ML-r²SCAN+rVV10 predicts that the (100) surface of TlSeF5 (Pnma) has an ionization potential of 7.50 eV.